Learned estimates of DFT results for possibly hypothetical materials (not simulated directly)

Compound	Theory	Remark	Modulus of elasticity in tension [GPa]
a-Zr17.3Te16O66.7	ML-r2SCAN+rVV10	a learned potential made the glass	70
amorphous germanium-arsenic-tellurium-sulfur (43 at.% Ge, 30 at.% As, 12 at.% Te and 15 at.% S)	ML-r2SCAN+rVV10	a learned potential made the glass	39.4
amorphous tantalum-germanium-selenium-sulfur (17 at.% Ta, 54 at.% Ge, 20 at.% Se and 9 at.% S)	ML-r2SCAN+rVV10	a learned potential made the glass	64
a-Hf20.9Mg7.9Zr7.2O64	ML-r2SCAN+rVV10	a learned potential made the glass	144
amorphous titanium-carbon-hydrogen (75 at.% Ti, 18 at.% C and 7 at.% H, ρ = 2.197 g/cm³)	ML-r2SCAN+rVV10	a learned potential made the glass	133
a-Sn14.6Ge13.9Zn7.1O64.3	ML-r2SCAN+rVV10	a learned potential made the glass	96
a-Nb27.83Hf0.86O71.31	ML-r2SCAN+rVV10	a learned potential made the glass	65
amorphous Ca50B31Si19 oxide	ML-r2SCAN+rVV10	a learned potential made the glass	67